1. ordered BaSe0.5S0.5 (R3m): ML-r2SCAN+rVV10 heat of formation -2.37 eV per atom
2. B2 O6 Sr1 Zn2 (P212121): ML-DFT (r2SCAN) heat of formation -2.42 eV per atom
3. Te1 Ti3 (Pm-3m): ML-DFT (r2SCAN) heat of formation -0.30 eV per atom
4. B2 C2 Mg1 (Pbcn): ML-DFT (r2SCAN) heat of formation -0.19 eV per atom